La3Ga3Ir3W2 (P-62m, hexagonal) was studied in ML-PBEsol + spin-orbit coupling, where its phonon-limited resistivity at 300 K equals 128 μΩ cm. YBi3Se6 (P21/m) was studied in ML-r2SCAN+rVV10, where its shear modulus equals 16.5 GPa. Mg3O5 (C2/m, monoclinic) was studied in ML-r²SCAN, where its estimated band gap equals 3.69 eV. Within ML-r²SCAN, Ba3CaOs2O9 (P-3m1, trigonal) is found to have a shear modulus of 80 GPa.